Machine-learning estimates, not calculations

[estimated r2SCAN+rVV10] Ba3Nb2O8(0001) grown on Cu2CdGeS4(110): ideal work of separation = 0.73 J/m²
[estimated r2SCAN+rVV10] YP(100) grown on AlInAs2(001) [zincblende (100)] (remark: this method failed a lab check: work of separation): ideal work of separation = 1.19 J/m²
[estimated r2SCAN+rVV10] Ni2Ge(001) grown on MnS(100) (remark: this method failed a lab check: work of separation): ideal work of separation = 1.96 J/m²
[estimated r2SCAN+rVV10] CuGaSe2(110) grown on InI(111): ideal work of separation = 0.43 J/m²
[estimated r2SCAN+rVV10] Pt(001) on a Ta2C(01−11) substrate (remark: this method has passed no lab check, and failed one on pairs that react): ideal work of separation = 5.06 J/m²
[estimated r2SCAN+rVV10] P42/nmc Nb4O5(201) on R-3m Sr2NI(0001) (remark: this method failed a lab check: work of separation): ideal work of separation = 0.31 J/m²
[estimated r2SCAN+rVV10] MgAu(100) grown on PdS(001) (remark: this method failed a lab check: work of separation): ideal work of separation = 2.67 J/m²
[estimated r2SCAN+rVV10] BP(110) grown on KAs(001): ideal work of separation = 0.5 J/m²
[estimated r2SCAN+rVV10] Fm-3m ThGe(100) on Fm-3m LaS(100): ideal work of separation = 2.04 J/m²
[estimated r2SCAN+rVV10] WC(10-10) grown on PbBi2S4(001) (remark: this method failed a lab check: work of separation): ideal work of separation = 1.37 J/m²
[estimated r2SCAN+rVV10] Pm-3n Cr3Si(100) on Fm-3m NaI(110) (remark: this method failed a lab check: work of separation): ideal work of separation = 0.78 J/m²
[estimated r2SCAN+rVV10] CuAu(101) grown on MoO3(100) (remark: this method failed a lab check: work of separation): ideal work of separation = 0.62 J/m²
[estimated r2SCAN+rVV10] Zr2InN(0001) grown on CuAu3(111): ideal work of separation = 3.68 J/m²
[estimated r2SCAN+rVV10] CsPbF3(110) grown on P2O5(100): ideal work of separation = 0.48 J/m²
[estimated r2SCAN+rVV10] Os(0001) grown on orthorhombic BaTiO3(100) (remark: this method failed a lab check: work of separation): ideal work of separation = 2.18 J/m²
[estimated r2SCAN+rVV10] ZnSe(111)B grown on SrZnF4(112): ideal work of separation = 0.69 J/m²
[estimated r2SCAN+rVV10] Nb2Se(001) grown on Pt2Si(100): ideal work of separation = 1.59 J/m²
[estimated r2SCAN+rVV10] Au(111) on a MgF2(100) substrate (remark: this method failed a lab check: a work of adhesion's change between two substrates): ideal work of separation = 0.36 J/m²
[estimated r2SCAN+rVV10] LaZn(110) grown on AlGaN2(010) [wurtzite (10-10)] (remark: this method failed a lab check: work of separation): ideal work of separation = 2.78 J/m²
[estimated r2SCAN+rVV10] P63mc InN(0001)B on R-3m BaNiF6(11-20): ideal work of separation = 1.68 J/m²
[estimated r2SCAN+rVV10] P-6m2 WN(0001) on I-42d AgGaS2(110) (remark: this method failed a lab check: work of separation): ideal work of separation = 2.91 J/m²
[estimated r2SCAN+rVV10] α-W(100) grown on LaPd3(110): ideal work of separation = 4.25 J/m²
[estimated r2SCAN+rVV10] Na(110) grown on PrHg(110): ideal work of separation = 0.86 J/m²
[estimated r2SCAN+rVV10] Ta2C(10-10) grown on W5Si3(100): ideal work of separation = 4.09 J/m²
[estimated r2SCAN+rVV10] P-43m Cu3NbSe4(100) on Fm-3m AgBr(100): ideal work of separation = 0.78 J/m²
[estimated r2SCAN+rVV10] Y2C3(110) grown on CdAs2O6(10-11) (remark: this method failed a lab check: work of separation): ideal work of separation = 3.82 J/m²
[estimated r2SCAN+rVV10] Pa(101) grown on Ag3Sn(021): ideal work of separation = 2.72 J/m²
[estimated r2SCAN+rVV10] TiGa3(101) grown on Cu3Ge(100): ideal work of separation = 2.55 J/m²
[estimated r2SCAN+rVV10] Rh(111) on a Pd-terminated PdCoO2(0001) substrate (remark: this method has passed no lab check, and failed one on pairs that react): ideal work of separation = 4.67 J/m²
[estimated r2SCAN+rVV10] W(110) on a W-terminated W2B(001) substrate (remark: this method has passed no lab check, and failed one on pairs that react): ideal work of separation = 6.61 J/m²
[estimated r2SCAN+rVV10] PtSi(101) grown on Cu(110): ideal work of separation = 2.87 J/m²
[estimated r2SCAN+rVV10] Fm-3m K2Pt(111) on P63/mmc MoS2(0001): ideal work of separation = 0.39 J/m²